Machine-learning estimates, not calculations

Within ML-r2SCAN+rVV10, Th (100) on a Co2FeGa (100) substrate is found to have a work of separation W_sep of 3.68 J/m².
Within ML-r2SCAN+rVV10, Pd (111) on an YCo5 (0001) substrate is found to have a work of separation W_sep of 4.51 J/m².
Within ML-r2SCAN+rVV10, ScSb (100) on a Sr2In2O5 (100) substrate (remark: this method failed a lab check: work of separation) is found to have a work of separation W_sep of 1.76 J/m².
Within ML-r2SCAN+rVV10, Li (100) on a Pd3Sn (100) substrate is found to have a work of separation W_sep of 2.85 J/m².